Surrogate-model predictions

surrogate r2SCAN+rVV10 gives P-421c Pd4Se(100) on Pbam Ca2SnO4(010) (remark: this method failed a lab check: work of separation) a work per unit area to separate the interface into two free surfaces of 1.71 J m-2.
surrogate r2SCAN+rVV10 predicts that the hexagonal Tb(10-10)/α-Ti3SiC2(0001) interface has a work per unit area to separate the interface into two free surfaces of 3.63 J m-2.
surrogate r2SCAN+rVV10 gives P63/mmc Nd(0001) on Pm-3m ZrIr3(111) a work per unit area to separate the interface into two free surfaces of 3.63 J m-2.
surrogate r2SCAN+rVV10 predicts that the hexagonal BaAg5(0001)/hexagonal TaS2(0001) interface has a work per unit area to separate the interface into two free surfaces of 1.72 J m-2.
surrogate r2SCAN+rVV10 gives Pm-3m SmRh(100) on F-43m BAs(110) (remark: this method failed a lab check: work of separation) a work per unit area to separate the interface into two free surfaces of 3.01 J m-2.
surrogate r2SCAN+rVV10 gives the hexagonal Ru(0001)/cubic Ca3SnO(110) interface (remark: this method failed a lab check: work of separation) a work per unit area to separate the interface into two free surfaces of 1.71 J m-2.
surrogate r2SCAN+rVV10 predicts that Cmmm Ta5B6(010) on P42/mmc PtS(110) (remark: this method failed a lab check: work of separation) has a work per unit area to separate the interface into two free surfaces of 2.67 J m-2.
surrogate r2SCAN+rVV10 gives Fm-3m NdTe(100) on Pa-3 RuTe2(100) (remark: this method failed a lab check: work of separation) a work per unit area to separate the interface into two free surfaces of 1.16 J m-2.